Estimates, from a fitted model

Columns: ML-estimated enthalpy of formation [eV per atom]; ML-estimated modulus of rigidity [gigapascals]; ML-estimated incompressibility [GPa]; ML-estimated Debye temperature Θ_D [K]
Fe0.82Hf0.18F3.3 [Pm-3m] = -2.8 30.5 44.0 356
MgB2F8 = -3.3 18.8 20.3 366
Ta2F [C222] = -1.1 69 182 278
Zn3ScTe5 = -0.76 19.0 36.1 195
TcI4 = -0.24 7.8 13.6 113
K2BaO2 = -1.9 20.0 40.1 274
Ga4HgH2S8 = -0.66 18.7 33.5 241
SiBMo [Cmcm] = -0.45 174 239 720